Cu1 In1 S4 Zn2 (space group I-42m), at 300 K by ML-r²SCAN -> isotopically pure lattice thermal conductivity 14 W/(m K)
NaBr·H2O (space group Pmma), at 300 K by ML-r2SCAN+rVV10 -> isotopically pure lattice thermal conductivity 1.6 W/(m K)
Co1 In4 Te3 (space group P6_3mc), at 300 K by ML-r2SCAN+rVV10 -> isotopically pure lattice thermal conductivity 3 W/(m K)
Ag3 P7 Si1 (space group Pnnm), temperature: 300 by ML-r²SCAN -> mean lattice thermal conductivity with one isotope of each element at 300 K by the Boltzmann equation in r2SCAN 2.0 W/(m K)
KTl2TaS4 (space group Pmn21), at 300 K by ML-r2SCAN+rVV10 -> isotopically pure lattice thermal conductivity 0.4 W/(m K)
Br2 Cu2 Se1 Te3 (space group C2) by ML-r2SCAN+rVV10 -> mean lattice thermal conductivity with one isotope of each element at 300 K by the Boltzmann equation in r2SCAN 0.9 W/(m K)
Ge3 Na4 S24 V6 (space group Pm), at 300 K by ML-r2SCAN+rVV10 -> isotopically pure lattice thermal conductivity 0.6 W/(m K)
Sr4La6Gd3Sc4In3O31 (space group Cm), at 300 K by ML-r²SCAN -> isotopically pure lattice thermal conductivity 2.2 W/(m K)